Estimates from a network trained on simulations for real and hypothetical materials (not simulated directly).

orthorhombic Ca3SiO (110) grown on monoclinic zirconium trisulfide (001) was studied in ML-r2SCAN+rVV10 (remark: this method failed a lab check), where its work of separation (WoS) equals 1.40 J/m².